# Estimates from a network trained on simulations for known or invented materials

With ML-r2SCAN with HSE06 band edges, we obtain for CuAl2 on H-terminated diamond(001) (remark: this method failed a lab check) a Schottky barrier Φn of 4.91 eV.
With ML-r2SCAN, we obtain for a (100)-oriented surface of Na₃CoO₄ (space group Pmn2₁) an E_vac − E_VBM of 4.21 eV.
With ML-r2SCAN with HSE06 band edges, we obtain for Mo3S4 on Ge(110) (remark: this method failed a lab check) a Schottky barrier Φn of 0.49 eV.
With ML-r2SCAN, we obtain for Ni₂Pt₅Cu (space group I4/mmm) a shear modulus μ of 89 GPa.
Calculations on PtGe (space group P2₁3) with ML-r2SCAN yield a K0 of 150 GPa.
Calculations on the ZnF₂(100)–Os(0001) interface with ML-r2SCAN+rVV10 with HSE06 band edges yield a Schottky barrier Φn of 2.23 eV.
Calculations on La₂Ni₃P₄ (space group P-4m2) with ML-r2SCAN yield a K0 of 124 GPa.
Calculations on a SrTiO₃/YScO₃ heterostructure grown on PbHf₀.₇₅Sn₀.₂₅O₃(001) with an ML model of a dielectric-dependent hybrid + spin-orbit coupling (remark: this method failed a lab check) yield a CBO (second layer − the first layer) of 2.66 eV.
With ML-r2SCAN+rVV10, we obtain for amorphous Sb12Se52S36 (remark: a learned potential made the glass) a density ρ of 3.78 g/cc.
Calculations on a (100)-oriented surface of BiInAl₂S₆ (space group C2/c) with ML-r2SCAN yield an E_vac − E_VBM of 6.58 eV.
Calculations on HfCu₄Au (space group P3m1) with ML-r2SCAN yield a predicted band-gap energy of 0.00 eV.
With ML-r2SCAN with HSE06 band edges, we obtain for diamond(110) covered by Hf₂Si (remark: this method failed a lab check) a Schottky barrier Φn of 4.30 eV.